Output of a DFT surrogate for materials that may not exist (not calculations)

We ran ML-r²SCAN with hybrid band edges on the a-Ge$_{0.6}$Sc$_{0.4}$O$_{1.2}$/GaN insulator-semiconductor interface (remark: a learned potential made the glass; this method failed a lab check) and found that its conduction band offset (CBO, barrier for electrons) is 1.27 eV.
We ran ML-r²SCAN with hybrid band edges on the a-B$_{0.9}$Ga$_{0.1}$O$_{1.5}$/single-layer MoS$_2$ insulator-semiconductor interface (remark: a learned potential made the glass; this method failed a lab check) and found that its conduction band offset (CBO, barrier for electrons) is 3.14 eV.
We ran ML-r²SCAN with hybrid band edges on the a-Ga$_{0.6}$Ba$_{0.4}$O$_{1.3}$/single-layer MoS$_2$ insulator-semiconductor interface (remark: a learned potential made the glass; this method failed a lab check) and found that its conduction band offset (CBO, barrier for electrons) is 2.48 eV.
We ran ML-r²SCAN with hybrid band edges on the a-Ti$_{0.6}$Zr$_{0.4}$O$_2$/single-layer MoS$_2$ insulator-semiconductor interface (remark: a learned potential made the glass; this method failed a lab check) and found that its conduction band offset (CBO, barrier for electrons) is 0.85 eV.
When the a-ZnO/SiGe insulator-semiconductor interface is calculated with ML-r²SCAN with hybrid band edges (remark: a learned potential made the glass; this method failed a lab check), the conduction band offset (CBO, barrier for electrons) is -0.59 eV.
When the a-Tb$_2$O$_3$/single-layer WS$_2$ insulator-semiconductor interface is calculated with ML-r²SCAN with hybrid band edges (remark: a learned potential made the glass; this method failed a lab check; 4f levels left out), the conduction band offset (CBO, barrier for electrons) is 2.91 eV.
We ran ML-r²SCAN with hybrid band edges on the a-Hf$_{0.7}$Al$_{0.3}$O$_{1.35}$N$_{0.34}$/4H-SiC insulator-semiconductor interface (remark: a learned potential made the glass; this method failed a lab check) and found that its conduction band offset (CBO, barrier for electrons) is 0.53 eV.
We ran ML-r²SCAN with hybrid band edges on the a-Y$_{0.9}$Si$_{0.1}$O$_{1.55}$/SiGe insulator-semiconductor interface (remark: a learned potential made the glass; this method failed a lab check) and found that its conduction band offset (CBO, barrier for electrons) is 2.15 eV.